A fitted model's guesses for materials that may not exist (not calculations):

Crystal, Space group, Functional, Result
Ba6Ca4Bi5Cl35, P21/c, ML-r²SCAN+rVV10, phonon cut-off frequency ν_max 293 cm-1
monoclinic RbCrUO₆(NO₃), "P2₁/c, no. 14", ML-r²SCAN shifted to the HSE06 gap, coefficient of direct absorption for 589 nm light 0.0 per μm
hexagonal Zr₂₁Nb₇Ga₂Ir₂, "P6̄c2, no. 188", ML-r²SCAN, root mean square (RMS) electron velocity on the Fermi surface 1.90 ×10⁵ m/s
monoclinic Y₂Hf₂In₃, "C2/m, no. 12", ML-r²SCAN, interband imaginary permittivity ε″ at 1.25 eV 27.7
tetragonal Li₂CeYF₈, "I4̄, no. 82", ML-r²SCAN+U, compressional wave velocity 5.31 km s⁻¹
Ti2TaS6, P-1, ML-r²SCAN+rVV10, average elastic wave velocity vm 2.76 km s⁻¹
monoclinic Tl₃In(PO₄)₂, "C2/m, no. 12", ML-r²SCAN shifted to the HSE06 gap, 589 nm refractive index 2.03
Mn3TiPt2O9, P3c1, ML-r²SCAN+U, saturation magnetic polarisation Js 0.004 T